Surrogate-model predictions

Pm-3m YZn(110) on Pm-3m TmIn3(100) by ML-estimated r²SCAN+rVV10 -> W_sep 2.14 J m⁻²
t-ZrO2 (100)/orthorhombic BaCeO3 (001) interface by ML-estimated r²SCAN+rVV10 -> W_sep 2.23 J m⁻²
trigonal La2O3 (0001)/tetragonal Ca4Sb2O (001) interface by ML-estimated r²SCAN+rVV10 -> W_sep 0.8 J m⁻²
I-42d CuGaS2(110) on I-42m Cu2HgGeS4(110) by ML-estimated r²SCAN+rVV10 -> W_sep 0.97 J m⁻²
cubic Fe (110)/monoclinic Pt3Si (11-1) interface by ML-estimated r²SCAN+rVV10 -> W_sep 4.3 J m⁻²
bct In (101)/orthorhombic MoGe2 (100) interface by ML-estimated r²SCAN+rVV10 -> W_sep 1.82 J m⁻²
P63/mcm Nb5N6(0001) on Fddd TiGe2(010) by ML-estimated r²SCAN+rVV10 -> W_sep 2.38 J m⁻²
rhombohedral B6P (10-11)/cubic InAs (100) interface by ML-estimated r²SCAN+rVV10 -> W_sep 2.54 J m⁻²
hexagonal TiB2 (10-12)/orthorhombic RuAs2 (101) interface by ML-estimated r²SCAN+rVV10 (remark: this method failed a lab check: work of separation) -> W_sep 3.4 J m⁻²
Pm-3m TiRe(111) on Pm-3m LaAlO3(110) by ML-estimated r²SCAN+rVV10 (remark: this method failed a lab check: work of separation) -> W_sep 2.19 J m⁻²
Fm-3m ZrC(100) on P42/ncm AuBr(001) by ML-estimated r²SCAN+rVV10 (remark: this method failed a lab check: work of separation) -> W_sep 0.49 J m⁻²
rhombohedral Ti5Al2C3 (0001)/L12 PaIr3 (100) interface by ML-estimated r²SCAN+rVV10 -> W_sep 5.65 J m⁻²